Estimates from a network trained on simulations for materials that may not exist.

Calculations on amorphous Si97Sr3 oxynitride with 13% N with ML-r²SCAN (remark: a learned potential made the glass) yield a formation energy per atom of -2.63 eV per atom.
Calculations on P-1 HfZrO4(001) [baddeleyite (001)] on I-4 ZnGa2S4(100) with ML-r2SCAN+rVV10 with HSE06 band edges yield a hole barrier from the film into the substrate of -1.47 eV.
With ML-r2SCAN+rVV10 with HSE06 band edges, we obtain for 1L MoSe$_2$/CoSi$_2$ (110) (remark: this method failed a lab check) an n-type SBH of 0.68 eV.
Calculations on SrIn2 in Immm with ML-r²SCAN yield an estimated energy band gap of 0.00 eV.
With ML-r2SCAN+rVV10, we obtain for Mo$_2$H$_{24}$C$_{22}$O$_7$ in P$\bar{1}$ a ΔH$_f$ of -0.29 eV per atom.
With ML-r2SCAN+rVV10, we obtain for the KSmS$_2$ (10$\bar{1}$10) surface in R$\bar{3}$m a surface energy of 0.58 J/m2.
With ML-r2SCAN+rVV10 with HSE06 band edges, we obtain for Pn$\bar{3}$m Cu$_2$O (111) with a P6$_3$/mmc Zn (0001) overlayer (remark: this method failed a lab check) an n-type SBH of 0.87 eV.
With ML-r2SCAN+rVV10 with HSE06 band edges, we obtain for Sb on Te's site in Cu2ZnSiTe4 in I-42m (in the growth that favours it most) (remark: further charges may be stable) a defect formation energy E^f for a mid-gap Fermi level of 0.84 eV.
With ML-r2SCAN+U, we obtain for Na$_2$PdCr$_2$O$_6$ in C2/m a bulk modulus K of 103 GPa.
Calculations on Mg2La on Ge(001) with ML-r²SCAN yield an energy per unit interface area of -1.14 J/m2.
With ML-r²SCAN, we obtain for the LaSc$_5$In$_3$ (0001) surface in P$\bar{6}$2m a workfunction of 2.96 eV.
With ML-r2SCAN with HSE06 band edges, we obtain for TiFe2Ga on GaAs(110) (remark: this method failed a lab check) an n-type SBH of 0.44 eV.
Calculations on the Pnma AlO$_2$H (100)/R$\bar{3}$m KTbS$_2$ (10$\bar{1}$4) interface with ML-r2SCAN+rVV10 with HSE06 band edges (remark: 4f levels left out) yield a hole barrier from the film into the substrate of -2.62 eV.
With ML-r2SCAN, quasi-harmonic to first order, we obtain for Ni3Cu13 in Amm2 a mean linear thermal expansion coefficient at 300 K from r2SCAN of 13.8 10⁻⁶/K.
With an ML model of a dielectric-dependent hybrid + spin-orbit coupling, we obtain for BaHf0.75Ti0.25O3/Sr0.5Pb0.5TiO3 on NdScO3(001) (remark: this method failed a lab check) an electron barrier from the first layer into the second layer of -0.77 eV.
With ML-r²SCAN, we obtain for Y$_{10}$Sc$_{10}$Al$_6$OsW in Amm2 a shear modulus of elasticity of 37.4 GPa.
Calculations on a Cr-for-Si substitution (CrSi) in SiC (silicon carbide) in P6$_3$mc with ML-HSE (remark: further charges may be stable) yield an acceptor level (0/−) above E$_v$ of 2.35 eV.
Calculations on 1L ZrSe$_2$/Ta$_2$Se with ML-r2SCAN+rVV10 with HSE06 band edges (remark: this method failed a lab check) yield an n-type SBH of 0.21 eV.
Calculations on Rh$_2$Si/H-terminated diamond (100) with ML-r²SCAN yield an energy per unit interface area of 1.93 J/m2.
With ML-r2SCAN+rVV10 with HSE06 band edges, we obtain for an Ir-for-Cd substitution (IrCd) in KErCdTe$_3$ in Cmcm (remark: further charges may be stable; 4f levels left out) an acceptor level (0/−) above E$_v$ of 1.08 eV.
Calculations on AgNi$_3$ in P$\bar{3}$m1 with ML-r²SCAN yield a bare plasma frequency ω$_{pl}$ of 6.22 eV.
With ML-r2SCAN+rVV10 with HSE06 band edges, we obtain for P6$_3$/mmc K$_3$As (0001) with a P6$_3$/mcm Hf$_5$Al$_3$N (0001) overlayer (remark: this method failed a lab check) an n-type SBH of -0.32 eV.
Calculations on the Si$_{0.09375}$Ge$_{0.90625}$/Si$_{0.46875}$Ge$_{0.53125}$ heterojunction on Si(001) with ML-HSE06 + spin-orbit coupling (remark: this method failed a lab check) yield a hole barrier from the first layer into the second layer of 0.40 eV.
Calculations on melt-quenched amorphous Zr0.49Zn0.29Hf0.22O1.71 with ML-r2SCAN+rVV10 (remark: a learned potential made the glass) yield an E of 130 GPa.
With ML-r²SCAN, we obtain for CoPt in Pmma a bare plasma frequency ω$_{pl}$ of 5.88 eV.
Calculations on the (112) surface of ThWN2 in Pnma with ML-r²SCAN yield a workfunction of 3.53 eV.
With ML-HSE, we obtain for an O-site vacancy (VO) in BaZn$_3$O$_4$ in Cmmm (remark: further charges may be stable) a donor level (+/0) above E$_v$ of 2.14 eV.
Calculations on the Cu$_2$Ta$_2$O$_7$ (10$\bar{1}$) surface in P$\bar{1}$ (from the bulk band edges) with ML-HSE yield an E$_{vac}$ − E$_{VBM}$ of 7.93 eV.
With ML-r²SCAN, we obtain for a-(B$_2$O$_3$)$_{0.739}$(SiO$_2$)$_{0.261}$ (remark: a learned potential made the glass) a low-frequency dielectric constant of 3.64.
With ML-r2SCAN+D3, we obtain for amorphous Ge47Si8Se45 (remark: a learned potential made the glass) an estimated E$_g$ (without band tails) of 1.41 eV.
With ML-r2SCAN+rVV10, we obtain for Fm$\bar{3}$m Cu (111) on Fm$\bar{3}$m LiI (111), fit 2 (remark: this method failed a lab check) a work of separation per unit area of 0.52 J/m2.
With ML-HSE, we obtain for La4AlSbN in Cmcm an estimated energy band gap of 0.00 eV.